Estimated by a model fitted to DFT

estimated r2SCAN+rVV10 gives the CaZrO3(001) [Pnma]/HgF2(110) [Fm-3m] interface a work of separation of 2.1 J/m².
estimated r2SCAN+rVV10 gives P63/mmc MnAs(10-10) on I-42d AgGaSe2(103) (remark: this method failed a lab check: work of separation) a work of separation of 0.9 J/m².
estimated r2SCAN+rVV10 gives the LaRh2(111) [Fd-3m]/HfRu(111) [Pm-3m] interface a work of separation of 3.4 J/m².
estimated r2SCAN+rVV10 predicts that the FeS2(100) [Pa-3]/ZnGeN2(010) [Pna21] interface has a work of separation of 2.3 J/m².
estimated r2SCAN+rVV10 gives the Zr5Ge3(10-10) [P63/mcm]/Ca4Sb2O(001) [I4/mmm] interface (remark: this method failed a lab check: work of separation) a work of separation of 1.6 J/m².
estimated r2SCAN+rVV10 predicts that the NbC(100) [Fm-3m]/NdOCl(001) [P4/nmm] interface (remark: this method failed a lab check: work of separation) has a work of separation of 0.4 J/m².
estimated r2SCAN+rVV10 gives SrSnO3(001) covered by Pt3Sn(111) (remark: this method failed a lab check: a work of adhesion's change between two substrates) a work of separation of 1.4 J/m².
estimated r2SCAN+rVV10 predicts that the MoP2(111) [Cmc21]/PtSe2(0001) [P-3m1] interface has a work of separation of 0.6 J/m².
estimated r2SCAN+rVV10 predicts that the Sn(100) [I41/amd]/Pd2Si(11-21) [P-62m] interface has a work of separation of 1.7 J/m².
estimated r2SCAN+rVV10 predicts that the ZrTe(10-10) [P-6m2]/Tl(10-10) [P63/mmc] interface has a work of separation of 0.6 J/m².
estimated r2SCAN+rVV10 predicts that the CoPt(001) [P4/mmm]/La2Sn2O7(100) [Fd-3m] interface (remark: this method failed a lab check: work of separation) has a work of separation of 1.8 J/m².
estimated r2SCAN+rVV10 predicts that P-3m1 La2O2S(0001) on P4/nmm BaHI(001) has a work of separation of 0.2 J/m².
estimated r2SCAN+rVV10 gives the As2Te3(001) [C2/m]/RbHoS2(0001) [R-3m] interface a work of separation of 0.3 J/m².
estimated r2SCAN+rVV10 gives the SnO2(110) [P42/mnm]/CdF2(110) [Fm-3m] interface a work of separation of 1.4 J/m².
estimated r2SCAN+rVV10 gives the Pd2B(010) [Pnnm]/TaTe4(100) [P4/mcc] interface a work of separation of 1.3 J/m².
estimated r2SCAN+rVV10 predicts that the Y2Si2O7(110) [C2/m]/HfO2(111) [P21/c] interface has a work of separation of 1.6 J/m².
estimated r2SCAN+rVV10 gives the YPd3(100) [Pm-3m]/ZnSe(110) [F-43m] interface (remark: this method failed a lab check: work of separation) a work of separation of 1.5 J/m².
estimated r2SCAN+rVV10 predicts that P63/m Nb3Te4(10-10) on P21/c Pd7Se2(001) has a work of separation of 1.9 J/m².
estimated r2SCAN+rVV10 gives the PtTe(0001) [R-3m]/Pr2O2Te(101) [I4/mmm] interface (remark: this method failed a lab check: work of separation) a work of separation of 0.6 J/m².
estimated r2SCAN+rVV10 gives the Si3Ge(112) [P-4m2] [diamond structure (110)]/KMgH3(110) [Pm-3m] interface a work of separation of 1.6 J/m².
estimated r2SCAN+rVV10 predicts that the TaIr3(100) [Pm-3m]/ScNi2(100) [Fd-3m] interface has a work of separation of 4.6 J/m².
estimated r2SCAN+rVV10 predicts that F-43m TiPtGe(100) on R-3m KSmS2(10-14) has a work of separation of 1.3 J/m².
estimated r2SCAN+rVV10 predicts that the TiGa3(001) [I4/mmm]/GeTe(11-20) [R3m] interface (remark: this method failed a lab check: work of separation) has a work of separation of 1.3 J/m².
estimated r2SCAN+rVV10 predicts that the AlPO4(0001) [P3121]/K2Te(111) [Fm-3m] interface has a work of separation of 1.1 J/m².
estimated r2SCAN+rVV10 gives Ta2O5(100) covered by Ir(111) (remark: this method failed a lab check: a work of adhesion's change between two substrates) a work of separation of 1.1 J/m².
estimated r2SCAN+rVV10 predicts that the W(110) [Im-3m]/ZnCr2O4(100) [Fd-3m] interface (remark: this method failed a lab check: work of separation) has a work of separation of 2.8 J/m².
estimated r2SCAN+rVV10 predicts that NbB(111) covered by Na(110) (remark: this method has passed no lab check, and failed one on pairs that react) has a work of separation of 1.3 J/m².
estimated r2SCAN+rVV10 predicts that the TiSi(110) [Pnma]/MoO2(10-1) [P21/c] interface has a work of separation of 2.3 J/m².
estimated r2SCAN+rVV10 gives Pnma NiGe(001) on P4/nmm BiOBr(001) (remark: this method failed a lab check: work of separation) a work of separation of 0.3 J/m².
estimated r2SCAN+rVV10 predicts that the Ni3C(01-12) [R-3c]/Ni2In3(01-11) [P-3m1] interface has a work of separation of 3.1 J/m².
estimated r2SCAN+rVV10 predicts that the TaB(111) [Cmcm]/Zr2Si(101) [I4/mcm] interface has a work of separation of 4 J/m².
estimated r2SCAN+rVV10 gives the IrSi(101) [Pnma]/MgI2(01-11) [P-3m1] interface (remark: this method failed a lab check: work of separation) a work of separation of 0.4 J/m².